Estimated by a model fitted to DFT

Q: What does ML-predicted r²SCAN give for silicon-vacancy-assisted migration of silicon-site lutetium in Si (silicon) (q = 0)?
A: The migration barrier is 2.74 eV.

Task: estimate the ML-HSE result for the (C<sub>Zn</sub>–V<sub>Te</sub>) defect complex in ZnTe (zinc telluride) (remark: shallow levels aren't counted).
Answer: transition level ε(0/2-) measured from the VBM 1.89 eV

Q: What does surrogate HSE give for the (Re<sub>Si</sub>–Zn<sub>Si</sub>) defect complex in 3C-silicon carbide?
A: The binding energy E<sub>b</sub> (isolated defects minus complex) for neutral pair from neutral constituents is 3.18 eV.

Q: What does ML-predicted HSE give for Ba on Zr's site next to Mg on Zr's site in monoclinic ZrO2 (P21/c)?
A: The binding energy E<sub>b</sub> (isolated defects minus complex) for Ba<sub>Zr</sub>[0] + Mg<sub>Zr</sub>[0] ⇌ (Ba<sub>Zr</sub>-Mg<sub>Zr</sub>)[0] is 1.62 eV.

Task: estimate the surrogate HSE result for the (Ta<sub>B</sub>–N<sub>i</sub>) defect complex in hexagonal boron nitride (remark: shallow levels aren't counted).
Answer: transition level ε(-/2-) measured from the VBM 4.93 eV

Q: What does ML-HSE give for the (Fe<sub>Ga</sub>–K<sub>i</sub>) defect complex in β-gallia (C2/m, no. 12)?
A: The binding energy E<sub>b</sub> (isolated defects minus complex) for Fe<sub>Ga</sub>[0] + K<sub>i</sub>[+] ⇌ (Fe<sub>Ga</sub>-K<sub>i</sub>)[+] is 0.1 eV.

Task: estimate the estimated HSE result for the (La<sub>Hf</sub>–S<sub>O</sub>) defect complex in ferroelectric orthorhombic hafnium dioxide.
Answer: binding energy E<sub>b</sub> (isolated defects minus complex) for E<sub>F</sub> = E<sub>v</sub> + E<sub>g</sub>/2 0.25 eV

Q: What does ML-predicted HSE give for the (N<sub>As</sub>–Zr<sub>Ga</sub>) defect complex in GaAs (gallium(III) arsenide)?
A: The binding energy E<sub>b</sub> (isolated defects minus complex) for N<sub>As</sub>[0] + Zr<sub>Ga</sub>[+] + 2 e⁻ ⇌ (N<sub>As</sub>-Zr<sub>Ga</sub>)[-] is 0.57 eV.

Task: estimate the ML-estimated HSE result for the (C<sub>O</sub>–Be<sub>i</sub>) defect complex in ordered Hf<sub>0.5</sub>Zr<sub>0.5</sub>O<sub>2</sub> (Pc, no. 7) (alloy with ordered site occupancy).
Answer: binding energy E<sub>b</sub> (isolated defects minus complex) for C<sub>O</sub>[2-] + Be<sub>i</sub>[0] ⇌ (C<sub>O</sub>-Be<sub>i</sub>)[2-] 0.66 eV

Q: What does surrogate HSE give for S migration by the vacancy mechanism in BeO (P63mc) (wurtzite, on O's site, paired with a vacancy of O, charge 0)?
A: The migration barrier is 5.24 eV.

Q: What does ML-predicted HSE give for Ca on Ga's site next to interstitial K in zinc-blende GaP (F-43m)?
A: The binding energy E<sub>b</sub> (isolated defects minus complex) for neutral pair from neutral constituents is 2.76 eV.

Task: estimate the ML-estimated r²SCAN result for fluorine-vacancy-assisted migration of fluorine-site sulfur in fluorite-type calcium fluoride (Fm-3m, no. 225) (q = 0).
Answer: migration barrier 1.85 eV

Task: estimate the estimated HSE result for the (Mn<sub>Al</sub>–W<sub>Al</sub>) defect complex in AlN (aluminum nitride).
Answer: binding energy E<sub>b</sub> (isolated defects minus complex) for p-type limit, E<sub>F</sub> = E<sub>v</sub> -1.93 eV

Q: What does ML-estimated HSE give for H<sub>i</sub> diffusion in bixbyite indium sesquioxide (Ia-3, no. 206) (q = +1)?
A: The migration barrier is 1 eV.

Task: estimate the ML-estimated HSE result for As on Ge's site next to interstitial C in diamond-cubic Ge (Fd-3m).
Answer: binding energy E<sub>b</sub> (isolated defects minus complex) for p-type limit, E<sub>F</sub> = E<sub>v</sub> 0.17 eV

Task: estimate the ML-estimated HSE result for the (Ba<sub>Ga</sub>–Ga<sub>i</sub>) defect complex in GaN (gallium(III) nitride) (remark: shallow levels aren't counted).
Answer: transition level ε(2+/0) measured from the VBM 2.85 eV

Q: What does surrogate HSE give for the (As<sub>O</sub>–S<sub>O</sub>) defect complex in α-quartz germanium oxide (remark: shallow levels aren't counted)?
A: The transition level ε(2+/+) measured from the VBM is 1.68 eV.

Task: estimate the surrogate HSE result for the (Ag<sub>Sc</sub>–Ca<sub>Sc</sub>) defect complex in cubic scandium(III) oxide.
Answer: binding energy E<sub>b</sub> (isolated defects minus complex) for E<sub>F</sub> = E<sub>v</sub> + E<sub>g</sub>/2 -0.38 eV

Q: What does ML-estimated HSE give for the (Li<sub>Mo</sub>–Nb<sub>Mo</sub>) defect complex in 2H-molybdenum(IV) sulfide?
A: The binding energy E<sub>b</sub> (isolated defects minus complex) for Li<sub>Mo</sub>[-] + Nb<sub>Mo</sub>[-] ⇌ (Li<sub>Mo</sub>-Nb<sub>Mo</sub>)[2-] is -0.23 eV.

Q: What does surrogate r²SCAN give for silicon-vacancy-assisted migration of silicon-site titanium in fluorite-type nickel disilicide (Fm-3m, no. 225)?
A: The migration barrier is 1.89 eV.

Q: What does ML-estimated HSE give for the (Na<sub>Al</sub>–Sr<sub>Al</sub>) defect complex in sapphire (aluminium oxide)?
A: The binding energy E<sub>b</sub> (isolated defects minus complex) for Na<sub>Al</sub>[+] + Sr<sub>Al</sub>[+] ⇌ (Na<sub>Al</sub>-Sr<sub>Al</sub>)[2+] is 1.28 eV.

Task: estimate the ML-estimated HSE result for a pair made of a silicon dopant on a zinc site and an interstitial vanadium atom in ZnO (zinc(II) oxide).
Answer: binding energy E<sub>b</sub> (isolated defects minus complex) for Si<sub>Zn</sub>[2+] + vanadium<sub>i</sub>[+] + 2 e⁻ ⇌ (Si<sub>Zn</sub>-vanadium<sub>i</sub>)[+] -0.36 eV

Task: estimate the ML-r²SCAN result for Sn<sub>i</sub> diffusion in AlAs (aluminum arsenide) (q = 0).
Answer: migration barrier 1.03 eV

Task: estimate the ML-estimated r²SCAN result for As migration by the interstitial mechanism in La2O3 (P-3m1) (hexagonal, charge +5).
Answer: migration barrier 2.12 eV

Q: What does estimated HSE give for the (Na<sub>i</sub>–Na<sub>i</sub>) defect complex in α-quartz silicon dioxide?
A: The binding energy E<sub>b</sub> (isolated defects minus complex) for neutral pair from neutral constituents is 3.46 eV.

Task: estimate the ML-predicted HSE result for the (In<sub>B</sub>–Si<sub>As</sub>) defect complex in cubic boron arsenide.
Answer: binding energy E<sub>b</sub> (isolated defects minus complex) for In<sub>B</sub>[0] + Si<sub>As</sub>[-] ⇌ (In<sub>B</sub>-Si<sub>As</sub>)[-] -0.03 eV

Task: estimate the ML-predicted HSE result for a pair made of a calcium dopant on a tungsten site and an interstitial vanadium atom in tungstenite (tungsten disulphide) (P6<sub>3</sub>/mmc, no. 194) (remark: shallow levels aren't counted).
Answer: transition level ε(+/0) measured from the VBM 0.1 eV

Q: What does ML-predicted HSE give for In<sub>i</sub> diffusion in CdTe (cadmium telluride) (q = +1)?
A: The migration barrier is 0.92 eV.

Task: estimate the ML-predicted r²SCAN result for tantalum-vacancy-assisted migration of tantalum-site boron in WC-type tantalum mononitride (P-6m2, no. 187).
Answer: migration barrier 3.35 eV

Task: estimate the ML-estimated HSE result for the (N<sub>O</sub>–Fe<sub>i</sub>) defect complex in hafnon (hafnium orthosilicate).
Answer: binding energy E<sub>b</sub> (isolated defects minus complex) for N<sub>O</sub>[0] + Fe<sub>i</sub>[2+] ⇌ (N<sub>O</sub>-Fe<sub>i</sub>)[2+] 1.91 eV

Task: estimate the estimated HSE result for the (Ge<sub>In</sub>–S<sub>P</sub>) defect complex in InP (indium(III) phosphide) (remark: shallow levels aren't counted).
Answer: transition level ε(2+/0) measured from the VBM 1.19 eV

Q: What does ML-HSE give for As<sub>i</sub> diffusion in diamond-cubic carbon (Fd-3m, no. 227) (q = 0)?
A: The migration barrier is 4.45 eV.